## SrAu₂ in P6₃/mmc
ML-DFT-r2SCAN results
permittivity at 633 nm (ε1): 0.6

## ordered Sr₀.₇₅Ca₀.₂₅Sn₂ in P4/mbm
ML-DFT-r2SCAN results
permittivity at 633 nm (ε1): -15.5

## Hf12Co3Te4O in P3
ML-r²SCAN+rVV10 results
permittivity at 633 nm (ε1): 4.5

## Ni₃Sn₂Bi₉Te₁₆O₃ in P2₁/m
ML-r²SCAN+rVV10 results
permittivity at 633 nm (ε1): 12.1

## Ti₄RhPd in Cmmm
ML-DFT-r2SCAN results
permittivity at 633 nm (ε1): -4.0

## TiNbSiGe in C2/m
ML-DFT-r2SCAN results
permittivity at 633 nm (ε1): 4.9

## NdCuB in Cmcm
ML-DFT-r2SCAN results
permittivity at 633 nm (ε1): 0.9

## Be₃NiPd₃Pt₁₆Rh₉ in R3̄m
ML-DFT-r2SCAN results
permittivity at 633 nm (ε1): -21.0

## Y4HfFe4Ru18Au12 in P2/m
ML-DFT-r2SCAN results
permittivity at 633 nm (ε1): -5.3

## TiNbBi2N2 in P-4
ML-r²SCAN+rVV10 results
permittivity at 633 nm (ε1): 1.8

## Sc8C4O3Li in R-3m
ML-DFT-r2SCAN results
permittivity at 633 nm (ε1): 8.6

## ScTbAs in P6̄2m
ML-DFT-r2SCAN results
permittivity at 633 nm (ε1): 2.3

## TaTi₂CuN in P4/mmm
ML-DFT-r2SCAN results
permittivity at 633 nm (ε1): 4.5

## Nb₂Fe₄CoAg in Cmcm
ML-DFT-r2SCAN results
permittivity at 633 nm (ε1): 1.0

## Sc₂IrIn₈ in P4/mmm
ML-DFT-r2SCAN results
permittivity at 633 nm (ε1): -5.2

## Ta4Zn2Mo3Pt3S16 in Imm2
ML-DFT-r2SCAN results
permittivity at 633 nm (ε1): 10.0

## Y₃Pd₄Ba in P3̄c1
ML-DFT-r2SCAN results
permittivity at 633 nm (ε1): -3.7

## CoNiSn4 in P4/mmm
ML-DFT-r2SCAN results
permittivity at 633 nm (ε1): 4.2

## ScAuAl4 in P6/mmm
ML-DFT-r2SCAN results
permittivity at 633 nm (ε1): -4.4

## RbPd₄Sb₁₂ in Im3̄
ML-DFT-r2SCAN results
permittivity at 633 nm (ε1): -0.5

## BaGa₆Sn₄ in P6̄m2
ML-DFT-r2SCAN results
permittivity at 633 nm (ε1): -25.1

## Sc2K3TiN6 in C2/m
ML-DFT-r2SCAN results
permittivity at 633 nm (ε1): 3.8

## MgHfNiIr in F-43m
ML-DFT-r2SCAN results
permittivity at 633 nm (ε1): -1.8

## HoV2Zn6Ru in Pmmn
ML-DFT-r2SCAN results
permittivity at 633 nm (ε1): 1.4

## Sc₂HfVSb₄ in P2/m
ML-DFT-r2SCAN results
permittivity at 633 nm (ε1): 7.4

## BaCu₈Al₄ in I4/mmm
ML-DFT-r2SCAN results
permittivity at 633 nm (ε1): -9.3

## Ti₃Nb₂Mo in P2₁/m
ML-DFT-r2SCAN results
permittivity at 633 nm (ε1): -4.9

## PtLa₅ in Pmma
ML-DFT-r2SCAN results
permittivity at 633 nm (ε1): -11.1

## SrAg₂Al₆ in P4/mmm
ML-DFT-r2SCAN results
permittivity at 633 nm (ε1): -20.0

## Ca2PdCu2 in Immm
ML-DFT-r2SCAN results
permittivity at 633 nm (ε1): -5.3

## Sc₂Pd₅Ca in Pbam
ML-DFT-r2SCAN results
permittivity at 633 nm (ε1): 4.8

## Y₁₂Zr₃Fe₄Rh₉ in Cmm2
ML-DFT-r2SCAN results
permittivity at 633 nm (ε1): 0.3